Estimated by a model fitted to DFT

{"formula": "cubic strontium telluride (100) grown on tetragonal platinum(II) sulfide (110)", "xc": "ML-estimated r2SCAN+rVV10", "work of separation (WoS) [J/m2]": 1.12}
{"formula": "I4/mmm Pa(110) on Fd-3m ZrMo2(110)", "xc": "ML-estimated r2SCAN+rVV10", "work of separation (WoS) [J/m2]": 4.21}